# A fitted model's guesses for materials that may not exist (not first-principles results)

ML-r2SCAN+rVV10 gives the Cd(O2)2(110) surface [C2/c] a surface formation energy of 0.4 J/m^2.

ML-DFT (r2SCAN) gives Ni2TaN3 [P-3m1] an incompressibility of 241 GPa.

ML-r2SCAN with HSE06 band edges gives the point defect V_{Ga} in Zn3InGaO6 [R3m] (at the defect's most favorable μ limit) (remark: further charges may be stable) a defect formation energy E^f for a mid-gap Fermi level of 5.5 eV.

ML-r2SCAN+rVV10 predicts that Pm-3m Ti3AlN(100) on Fm-3m PbTe(100) (remark: this method failed a lab check) has a work of separation per unit area of 1.6 J/m^2.

ML-DFT (r2SCAN) predicts that the Mn8Si2B3(012) surface [Pmmn] has a work function Φ of 4.4 eV.

ML-DFT (r2SCAN) gives the interchange of one Pd atom and one Sb atom in PdSbSe [P2_13] (charge: 0) an energy cost of swapping two nearby atoms of 2.5 eV.

ML-DFT (r2SCAN) predicts that the Lu3InO(221) surface [Pm-3m] has a work function Φ of 3.5 eV.

ML-r2SCAN+rVV10 predicts that Ta (110) (Im-3m) with a CsF (100) (Fm-3m) overlayer (remark: this method failed a lab check) has a work of separation per unit area of 0.9 J/m^2.